ML-r2SCAN+rVV10 and r2SCAN gives NaMgCl<sub>3</sub> (P6<sub>3</sub>/mmc) an α<sub>h</sub> of 7.6.
ML-r²SCAN gives LaFeGaGe<sub>2</sub> (I-4m2) an ε<sub>2</sub>^inter(5 eV) of 10.7.
ML-r2SCAN shifted to the HSE06 gap predicts that CuGaO<sub>2</sub> (R-3m) has a n (E ∥ c, λ = 589 nm) of 2.11.
ML-r2SCAN+rVV10 predicts that MgSn3SbAs (P21/m) has an ε<sub>2</sub>^inter(1 eV) of 36.0.
ML-r²SCAN gives LaPd<sub>2</sub>Fe<sub>10</sub> (Cmcm) an ε<sub>2</sub>^inter(0.5 eV) of 89.
ML-r2SCAN+rVV10 shifted to the HSE06 gap predicts that Sc<sub>4</sub>Cr<sub>5</sub>MoO<sub>24</sub> (P2<sub>1</sub>2<sub>1</sub>2) has a long-wavelength refractive-index anisotropy of 0.029.
ML-r²SCAN predicts that tychite (Na<sub>6</sub>Mg<sub>2</sub>(CO<sub>3</sub>)<sub>4</sub>(SO<sub>4</sub>)) has a vibrational free energy at 100 K of 92.3 meV atom⁻¹.
ML-r²SCAN gives Ti<sub>3</sub>AlRu<sub>2</sub>Au (P2/m) a universal anisotropy index A^U of 0.46.
ML-r²SCAN predicts that K<sub>3</sub>Pa<sub>2</sub>UN<sub>6</sub> (P6<sub>3</sub>22) has a vibrational free energy at 1000 K of -305 meV atom⁻¹.
ML-r²SCAN gives Ca<sub>3</sub>Pd<sub>3</sub>Ga<sub>8</sub> (Immm) a lowest plasmon energy of 13.5 eV.
ML-r2SCAN+rVV10 predicts that 78TiO<sub>2</sub>·13HfO<sub>2</sub>·9MgO glass (remark: a learned potential made the glass) has an avg. CN of cations of 5.75.
ML-r2SCAN shifted to the HSE06 gap gives CaPr<sub>2</sub>(SeO<sub>3</sub>)<sub>4</sub> (P-1) an optical absorption edge at 1 μm⁻¹ (direct transitions only) of 5.60 eV.